# Properties predicted by machine learning for possibly hypothetical materials (not first-principles results)

We ran ML-r2SCAN+rVV10 on the interface between Mo(110) and N-terminated ε-TaN-type TaN(11−21) (remark: this method failed a lab check) and found that its work of separation is 3.92 J/m2.
When the interface between Sn(100) and Ti2N(111) is calculated with ML-r2SCAN+rVV10 (remark: this method failed a lab check), the work of separation is 1.90 J/m2.
When Al(111) on InTaO4(−111) (wolframite structure) is calculated with ML-r2SCAN+rVV10 (remark: this method failed a lab check), the work of separation is 1.46 J/m2.
We ran ML-r2SCAN+rVV10 on the interface between K(110) and Na2O(110) (remark: this method failed a lab check) and found that its work of separation is 0.45 J/m2.
We ran ML-r2SCAN+rVV10 on the interface between AgMg(110) and LiF(110) (remark: this method failed a lab check) and found that its work of separation is 0.57 J/m2.
We ran ML-r2SCAN+rVV10 on the interface between Pb(111) and OsO2(101) (remark: this method failed a lab check) and found that its work of separation is 1.17 J/m2.
When Cr(110) on TiO2-ended BaTiO3(001) (cubic perovskite structure) is calculated with ML-r2SCAN+rVV10 (remark: this method failed a lab check), the work of separation is 2.31 J/m2.
We ran ML-r2SCAN+rVV10 on Sr(111) on SrO(001) (rock salt structure) (remark: this method failed a lab check) and found that its work of separation is 0.50 J/m2.
When the interface between TiN(001) and Ca-terminated CaZrO3(010) is calculated with ML-r2SCAN+rVV10 (remark: this method failed a lab check), the work of separation is 1.12 J/m2.
When the interface between CoAl(110) and Na2O(110) is calculated with ML-r2SCAN+rVV10 (remark: this method failed a lab check), the work of separation is 1.30 J/m2.
We ran ML-r2SCAN+rVV10 on the interface between Cu3Au(111) and VSi2(11−21) (remark: this method failed a lab check) and found that its work of separation is 2.86 J/m2.
When the interface between Ba(110) and β-gallia-type Ga2O3(100) is calculated with ML-r2SCAN+rVV10 (remark: this method failed a lab check), the work of separation is 1.25 J/m2.